Task: estimate the ML-HSE06, on the structure from r2SCAN result for BaAsS2 (space group P21/c).
Answer: electronic permittivity in HSE06 5.6

Task: estimate the ML-r2SCAN result for MgB2C2 (space group Pmmn).
Answer: estimated band gap 0.9 eV

Task: estimate the ML-r2SCAN result for chlorapatite (Ca5P3O12Cl) (space group P63/m).
Answer: hole mass 5 m_e

Q: What does ML-r2SCAN give for MnSbPt2 (space group R-3m) (remark: without LO-TO splitting)?
A: The highest zone-center phonon frequency is 194 cm-1.

Q: What does ML-r2SCAN with HSE06's shift give for lanthanum-germanium-selenium glass (56 at.% La, 8 at.% Ge and 36 at.% Se) (remark: a learned potential made the glass; this method failed a lab check)?
A: The estimated Tauc gap is 2.3 eV.

Task: estimate the ML-r2SCAN result for the Cr3N(10-11) surface (space group P6322).
Answer: adsorption energy of F by r2SCAN -2.1 eV

Task: estimate the ML-r2SCAN+rVV10 result for Cd9Ge6Te4Se5S6 (space group Pmmm).
Answer: bulk modulus 58 GPa

Task: estimate the ML-r2SCAN+rVV10 result for BiIrBr6 (space group C2).
Answer: hole mass 2.3 m_e

Q: What does ML-HSE06 + spin-orbit coupling give for In0.0625Al0.6875Ga0.25Sb/GaAs0.0625Sb0.9375 on InAs(001) (remark: this method failed a lab check)?
A: The hole barrier from the first layer into the second is -0.2 eV.

Q: What does ML-PBEsol give for Th4CaN4 (space group P2/m)?
A: The shear modulus is 64 GPa.

Task: estimate the ML-r2SCAN result for YB2 deposited on AlAs(110).
Answer: interface energy 0.7 J/m²

Q: What does ML-r2SCAN+U give for VPuO3 (space group P21/c) (remark: without LO-TO splitting)?
A: The highest zone-center phonon frequency is 630 cm-1.